Estimates, from a fitted model

Table. ML-estimated refractive index.
Tl2SnI6, 2.6
CsGaBr4, 1.7
MoCu2O5, 2.1
Rb2Ni2(SO4)3, 1.6
SrBr2O6, 1.7
Ca0.589Mn0.146Cd0.146Be0.119F2, 1.4
Ba2ZnSn2O7, 1.9
MgTa0.78Mo0.22O4, 2.1
K6AlSb3, 2.9
Rb2IrBr6 (Fm-3m), 1.8
Ag2FeKO8P2, 1.9
Ba2ZnPN, 3.0
KIn(SeO4)2, 1.7
K2Cd2(SeO4)3 (P2_13), 1.7
BaFe2Ga2Se7, 2.8
Be(InS2)2 (I-4), 2.4
NRb4Al(NRb3)F4, 1.6
Ni0.64Mn0.36Cr2O4, 2.3
Pb0.516Cd0.2388Pd0.1592Sr0.085F2 (Fm-3m), 1.7
NaH3AsO3F, 1.5
SrHf(PO4)2, 1.7
K6TaAs3O, 2.5
Sm5As2ClO10, 2.0
NNaSSi, 2.0
Eu2Yb2Lu2Si6O21, 1.7
LiBe2BO3F2, 1.5
Mn4Si4GeN2H2O18, 1.7
Cs0.15K2.85GaF6, 1.4
LiIn0.96Ga0.04S2, 2.2
Ga4P2O9, 1.8
Ca0.002Mg0.005Mn0.018Fe0.975Ge0.25C0.75O3, 1.8
Tl2Cu2Se3O12, 1.9